Estimated by a model fitted to DFT

| compound | space group | case | theory | result |
|---|---|---|---|---|
| diamond cubic Si | Fd-3m | complex of an In_Si substitution and Pd replacing a Si atom | ML-predicted HSE06 | energy gain upon In_Si(-1) + Pd_Si(+1) → In_Si–Pd_Si(0) 0.99 eV |
| rutile SnO2 | - | complex of a Be atom at an interstitial site and a Cr_i interstitial | estimated HSE06 | binding energy (positive if they attract) (Be_i(+2) + Cr_i(0) + e⁻ → Be_i–Cr_i(+1)) 0.74 eV |